# Estimates from a network trained on simulations

BaTi0.75Zr0.25O3–Ba0.5Pb0.5Zr0.75Ge0.25O3 heterointerface, coherently strained to (001)-oriented KTaO3
functional: an ML model of a dielectric-dependent hybrid + SOC
remark: this method failed a lab check
valence band lineup (BaZr0.25Ti0.75O3 measured from Ba0.5Pb0.5Zr0.75Ge0.25O3): -0.70 eV

Pb0.5Ba0.5SnO3–KNbO3 heterointerface, coherently strained to (001)-oriented K0.5Ag0.5NbO3
functional: an ML model of a dielectric-dependent hybrid + SOC
remark: this method failed a lab check
valence band lineup (Ba0.5Pb0.5SnO3 measured from KNbO3): 0.14 eV

β-Ga1.25Al0.75O3–β-AlGa0.5In0.5O3 heterointerface, coherently strained to (−201)-oriented β-Al0.5In0.5GaO3
functional: an ML model of a dielectric-dependent hybrid + SOC
remark: this method failed a lab check
valence band lineup (β-Al0.75Ga1.25O3 measured from β-AlIn0.5Ga0.5O3): -0.16 eV

SrHfO3–Sr0.5Ba0.5HfO3 heterointerface, coherently strained to (001)-oriented PbSnO3
functional: an ML model of a dielectric-dependent hybrid + SOC
remark: this method failed a lab check
valence band lineup (SrHfO3 measured from Ba0.5Sr0.5HfO3): -0.02 eV

β-Ga1.25Al0.75O3–β-AlGa0.5In0.5O3 heterointerface, coherently strained to (−201)-oriented β-Ga2O3
functional: an ML model of a dielectric-dependent hybrid + SOC
remark: this method failed a lab check
valence band lineup (β-Al0.75Ga1.25O3 measured from β-AlIn0.5Ga0.5O3): -0.35 eV

KNb0.5Sb0.5O3/BaZrO3 on LaSc0.25In0.75O3(001)
functional: an ML model of a dielectric-dependent hybrid + SOC
remark: this method failed a lab check
valence band lineup (KNb0.5Sb0.5O3 measured from BaZrO3): 0.12 eV

BiAlO3–KNbO3 heterointerface, coherently strained to (001)-oriented CaHfO3
functional: an ML model of a dielectric-dependent hybrid + SOC
remark: this method failed a lab check
valence band lineup (BiAlO3 measured from KNbO3): 0.40 eV

LaSc0.25Ga0.75O3–NaTaO3 heterointerface, coherently strained to (001)-oriented Sr0.5Ca0.5SnO3
functional: an ML model of a dielectric-dependent hybrid + SOC
remark: this method failed a lab check
valence band lineup (LaGa0.75Sc0.25O3 measured from NaTaO3): 0.08 eV

KTaO3/LaAl0.5Sc0.5O3 on NaNbO3(001)
functional: an ML model of a dielectric-dependent hybrid + SOC
remark: this method failed a lab check
valence band lineup (KTaO3 measured from LaAl0.5Sc0.5O3): -0.19 eV

β-Al1.5Ga0.5O3/β-Ga2O3 on β-In0.25Ga1.75O3(−201)
functional: an ML model of a dielectric-dependent hybrid + SOC
remark: this method failed a lab check
valence band lineup (β-Al1.5Ga0.5O3 measured from β-Ga2O3): -0.31 eV

BiGaO3–Ca0.5Ba0.5GeO3 heterointerface, coherently strained to (001)-oriented NdScO3
functional: an ML model of a dielectric-dependent hybrid + SOC
remark: this method failed a lab check
valence band lineup (BiGaO3 measured from Ba0.5Ca0.5GeO3): 0.85 eV

KTaO3/LaYO3 on LaInO3(001)
functional: an ML model of a dielectric-dependent hybrid + SOC
remark: this method failed a lab check
valence band lineup (KTaO3 measured from LaYO3): 0.22 eV

BaSn0.25Hf0.75O3–Ag0.5Na0.5TaO3 heterointerface, coherently strained to (001)-oriented GdScO3
functional: an ML model of a dielectric-dependent hybrid + SOC
remark: this method failed a lab check
valence band lineup (BaHf0.75Sn0.25O3 measured from Na0.5Ag0.5TaO3): -0.80 eV

KNbO3–AgNbO3 heterointerface, coherently strained to (001)-oriented PbZr0.75Ti0.25O3
functional: an ML model of a dielectric-dependent hybrid + SOC
remark: this method failed a lab check
valence band lineup (KNbO3 measured from AgNbO3): -0.44 eV

LaInO3/BaSnO3 on Ba0.5Sr0.5Hf0.25Sn0.75O3(001)
functional: an ML model of a dielectric-dependent hybrid + SOC
remark: this method failed a lab check
valence band lineup (LaInO3 measured from BaSnO3): 0.66 eV

β-Ga0.5Al1.5O3–β-Al0.5In0.25Ga1.25O3 heterointerface, coherently strained to (−201)-oriented β-Ga2O3
functional: an ML model of a dielectric-dependent hybrid + SOC
remark: this method failed a lab check
valence band lineup (β-Al1.5Ga0.5O3 measured from β-Al0.5In0.25Ga1.25O3): -0.51 eV